Task: estimate the ML-hybrid DFT (HSE06) result for S_P in AsP (space group F-43m) (remark: further charges may be stable).
Answer: trap level Et − Ev (+1/0) 0.54 eV

Q: What does ML-r2SCAN with HSE06 band edges give for V_O in IrK2Na2O4 (space group P21/c) (remark: further charges may be stable)?
A: The trap level Et − Ev (+1/0) is 1.17 eV.

Task: estimate the ML-hybrid DFT (HSE06) result for Ge on Li's site in Sr2LiBiS4 (space group Fmm2) (remark: further charges may be stable).
Answer: trap level Et − Ev (+1/0) 1.75 eV

Task: estimate the ML-hybrid DFT (HSE06) result for O_i in Cd2H2O6Se (space group C2/c) (remark: further charges may be stable).
Answer: trap level Et − Ev (+1/0) 1.32 eV